Task: estimate the ML-DD-RSH-CAM result for Br replacing Se (Br_{Se}) in Sn3GeSe4 (Pm, No. 6) (remark: further charges may be stable).
Answer: (+1/0) CTL below the CBM 0.00 eV

Q: What does ML-r2SCAN with HSE06 band edges give for Mg replacing Sc (Mg_{Sc}) in Sc2Se3 (scandium(III) selenide) (C2/m, No. 12) (remark: further charges may be stable)?
A: The (+1/0) CTL below the CBM is 1.54 eV.

Q: What does ML-r2SCAN with HSE06 band edges give for C replacing N (C_{N}) in CuBON (Pmc2_1, No. 26) (remark: further charges may be stable)?
A: The (+1/0) CTL below the CBM is 2.46 eV.

Task: estimate the ML-r2SCAN+rVV10 with HSE06 band edges result for C on P's site in SrCaP2 (P-62m) (remark: further charges may be stable).
Answer: (+1/0) CTL below the CBM 0.62 eV

Q: What does ML-DFT-HSE06 give for Si replacing Ga (Si_{Ga}) in Ga3LaO6 (P-1, No. 2) (remark: further charges may be stable)?
A: The (+1/0) CTL below the CBM is 0.03 eV.

Task: estimate the ML-r2SCAN with HSE06 band edges result for a Ta vacancy (V_{Ta}) in Ca2TaN3 (C2/c, No. 15) (remark: further charges may be stable).
Answer: (+1/0) CTL below the CBM 1.52 eV

Q: What does ML-r2SCAN with HSE06 band edges give for Nb on Ti's site in Y2Ti2O5Se2 (I4/mmm) (remark: further charges may be stable)?
A: The (+1/0) CTL below the CBM is 0.29 eV.

Task: estimate the ML-DFT-HSE06 result for Br on Se's site in La4N2Se3 (C2/c) (remark: further charges may be stable).
Answer: (+1/0) CTL below the CBM 0.01 eV

Task: estimate the ML-DFT-HSE06 result for the H interstitial (H_{i}) in Sr4RhTaO8 (Cmmm, No. 65) (remark: further charges may be stable).
Answer: (+1/0) CTL below the CBM 1.15 eV

Q: What does ML-DFT-HSE06 give for Cr replacing Mn (Cr_{Mn}) in MnZnTe2 (R3m, No. 160) (remark: further charges may be stable)?
A: The (+1/0) CTL below the CBM is 2.00 eV.

Task: estimate the ML-DFT-HSE06 result for Ga replacing Zn (Ga_{Zn}) in ZnS (zinc sulfide) (P3m1, No. 156) (remark: further charges may be stable).
Answer: (+1/0) CTL below the CBM 0.19 eV

Q: What does ML-r2SCAN with HSE06 band edges give for Al replacing Be (Al_{Be}) in Be2Si2As3P (C2, No. 5) (remark: further charges may be stable)?
A: The (+1/0) CTL below the CBM is 0.07 eV.